Predictions of a model fitted to DFT for real and hypothetical materials

Calculations on Mo3Rh4Cu (Pmmm) with ML-r²SCAN yield an imaginary dielectric function ε2 (interband only) at 0.5 eV of 100.

With ML-r²SCAN, we obtain for Zr₂ZnGa₇Rh₂ (Imm2) an imaginary dielectric function ε2 (interband only) at 0.5 eV of 52.

With ML-r²SCAN, we obtain for V₆PdGe (Pm3̄) an imaginary dielectric function ε2 (interband only) at 0.5 eV of 93.

Calculations on La3ZrIn14Rh5 (Pmna) with ML-r²SCAN yield an imaginary dielectric function ε2 (interband only) at 0.5 eV of 50.

With ML-r²SCAN, we obtain for Pt₂FeCa (P4/mmm) an imaginary dielectric function ε2 (interband only) at 0.5 eV of 45.

With ML-r²SCAN, we obtain for Cr3Ni4BiN4O4 (P63/mmc) an imaginary dielectric function ε2 (interband only) at 0.5 eV of 21.

Calculations on CaRh₂Ga (R3̄m) with ML-r²SCAN yield an imaginary dielectric function ε2 (interband only) at 0.5 eV of 68.

With ML-r²SCAN, we obtain for La₂Mg₅Al₄ (Fmmm) an imaginary dielectric function ε2 (interband only) at 0.5 eV of 65.

With ML-r²SCAN, we obtain for Hf₄Zr₅Ni₃SbP₈ (Cm) an imaginary dielectric function ε2 (interband only) at 0.5 eV of 58.

With ML-r²SCAN, we obtain for Y₂₀V₆Ag₉Pd₁₀ (Cm) an imaginary dielectric function ε2 (interband only) at 0.5 eV of 70.

With ML-r²SCAN, we obtain for Hf₂Ge₃Zn (P4mm) an imaginary dielectric function ε2 (interband only) at 0.5 eV of 50.

Calculations on La7Pd2Ag2 (Imm2) with ML-r²SCAN yield an imaginary dielectric function ε2 (interband only) at 0.5 eV of 90.